BaZr4(PO4)6 (R-3), Al on Zr's site
functional: ML-hybrid DFT (HSE06)
remark: further charges may be stable
acceptor ionization energy (1−/0): 0.85 eV

BaMg2As2 (0001)/SrNb2O6 (101) heterostructure
functional: ML-r2SCAN+rVV10 with HSE06 band edges
E_v(BaMg2As2) - E_v(SrNb2O6): 3.78 eV

amorphous Ge9Te10S3Se78
functional: ML-DFT (r2SCAN)
remark: a learned potential made the glass
dielectric constant κ (static): 10.2

Ba3Ge2SiSr3 (Pnma, orthorhombic)
functional: ML-HSE06+D3
predicted band-gap energy: 0.48 eV

Zr5Si3/Ge (110) interface
functional: ML-r2SCAN with HSE06 band edges
remark: this method failed a lab check
n-type barrier height: 0.52 eV

ThFeSi (I41md), (100) surface
functional: ML-DFT (r2SCAN)
surface energy γ: 1.49 J m-2

Zr2Pd on c-BN(001)
functional: ML-DFT (r2SCAN)
energy per unit interface area: 2.42 J m-2

AgMg2InS4 (I-42m), P on S's site
functional: ML-hybrid DFT (HSE06)
remark: further charges may be stable
acceptor ionization energy (1−/0): 1.41 eV

Ba7CdAl12O24Se2 (R3m), (21-31) surface
functional: ML-DFT (r2SCAN)
surface energy γ: 1.20 J m-2

Pt3Tl on a SiO2 substrate
functional: ML-DFT (r2SCAN)
remark: a learned potential made the glass; this method failed a lab check
gate electrode EWF: 4.31 eV

Ca2MgZn (Fm-3m)
functional: ML-DFT (r2SCAN)
plasma frequency: 5.46 eV

Fm-3m TbAs(100) on P42/ncm AuBr(001), fit 2
functional: ML-r2SCAN+rVV10 with HSE06 band edges
remark: this method failed a lab check; 4f levels left out
n-type barrier height: 0.80 eV